| Crystal | Symmetry | Case | Functional | Remark | Result |
|---|---|---|---|---|---|
| Bi4Se3TeI4 | Pm | - | ML-r2SCAN+rVV10 | - | bulk modulus 19.9 GPa |
| Hf2Ti2GaSi7 | Pmmm, No. 47 | - | ML-r2SCAN | - | mean linear thermal expansion at 300 K 9.2 ppm/K |
| K2CdO2 | Pbcn, No. 60 | - | ML-r2SCAN | - | static dielectric constant 9.6 |
| Sr5N | C2/m, No. 12 | - | ML-r2SCAN | - | bulk modulus 15.7 GPa |
| Ca2Zn2P3 | C2/m, No. 12 | (100)-oriented surface, from the bulk band edges | ML-HSE06 | - | ionization potential 2.76 eV |
| cubic vanadium dihydride (111) contact on cubic magnesium aluminate (100) | - | - | ML-r2SCAN+rVV10 with HSE06 band edges | this method failed a lab check | electron barrier 2.92 eV |
| Ra5Te2SeS2 | P2_1/c, No. 14 | - | ML-HSE06 | - | predicted band gap 2.73 eV |
| PdSn on Si(111), with segregated Pd | - | - | ML-r2SCAN | - | interface energy 0.33 J/m² |
| LaLu2Al2C3N | P-1, No. 2 | - | ML-r2SCAN | - | bulk modulus 138 GPa |
| BiCu2SbS4 | P2_1/c, No. 14 | (100)-oriented surface, from the bulk band edges | ML-r2SCAN+rVV10 | - | ionization potential 4.69 eV |
| NbNiC | Fdd2, No. 43 | - | ML-r2SCAN | - | bulk modulus 249 GPa |
| BaNi3Ge2 | P6_3/mmc, No. 194 | - | ML-r2SCAN | - | plasma frequency 4.57 eV |
| CaSiP2 | P41212 | Sn on Ca's site | an ML model of the study of a defect (r2SCAN, against HSE06's band edges) | further charges may be stable | defect's formation energy in mid-gap, under the growth that favours it 0.71 eV |
| RhAlSi | P2_1/m, No. 11 | - | ML-r2SCAN | - | bulk modulus 158 GPa |
| BiSc3(BO3)4 | R-3, No. 148 | - | ML-r2SCAN | - | electronic permittivity 3.91 |
| non-crystalline B2O3-MgO (molar ratio 56.2:43.8) | - | - | ML-r2SCAN+rVV10 | a learned potential made the glass | Young's modulus 61 GPa |
| non-crystalline SiO2-Y2O3-Al2O3 (molar ratio 77.3:19:3.7) | - | - | an ML model of a learned potential | - | density 3.19 g/cm³ |
| amorphous Sb91Sc6Al3 oxynitride with 14% N | - | - | ML-r2SCAN | a learned potential made the glass | predicted gap with tail states 2.28 eV |
| InBP2 | I-42d, No. 122 | P vacancy (VP), at the chemical potential limit most favorable to the defect | ML-r2SCAN with HSE06 band edges | further charges may be stable | formation energy with Fermi level in mid gap 2.36 eV |
| NiIrRu | P-3m1, No. 164 | - | ML-LDA | - | shear modulus 170 GPa |
| Cr2PdS4 | R-3m, No. 166 | (0001)-oriented surface | ML-r2SCAN+rVV10 | - | surface energy 0.29 J/m² |
| CoMo8 | Fmmm, No. 69 | - | ML-r2SCAN | - | formation energy 0.07 eV per atom |
| interface of strontium titanate with silver antimonate on a (001) La0.5Bi0.5Al0.25In0.75O3 substrate | - | - | an ML model of a dielectric-dependent hybrid + spin-orbit coupling | this method failed a lab check | electron barrier from the first layer into the second -2.00 eV |
| CaPdP2O7 | Imma, No. 74 | substitutional N on the O site (NO) | ML-r2SCAN with HSE06 band edges | further charges may be stable | transition level above valence band (0/-1) 1.05 eV |
| Cu2SnLi | Fm-3m, No. 225 | (311)-oriented surface | ML-r2SCAN | - | work function 3.86 eV |
| amorphous Mg52Si48 oxynitride with 35% N | - | - | an ML model of a learned potential | - | density 2.81 g/cm³ |
| copper(111) bonded to Ti-terminated Ti2AlC(0001) (211 MAX structure) | - | - | ML-r2SCAN+rVV10 | this method failed a lab check | work of separation 4.30 J/m² |
| a-Ni55Zr32P13 | - | - | ML-r2SCAN | a learned potential made the glass | density 7.57 g/cm³ |
| Sc4MgRhCu2 | R-3m, No. 166 | (21-31)-oriented surface | ML-r2SCAN | - | surface energy 1.39 J/m² |
| Ni2O(SO4) | C2/m | at 300 K | ML-r2SCAN+U | - | isotopically pure lattice thermal conductivity 1.62 W/(m K) |
| YbNi2Si2 | P-3m1, No. 164 | - | ML-PBEsol + spin-orbit coupling | - | resistivity at 300 K 14.3 μΩ cm |
| Bi2O5 | C2/c, No. 15 | (11-2)-oriented surface | ML-BEEF-vdW, on RPBE's structures | - | adsorption energy of H by BEEF-vdW -1.97 eV |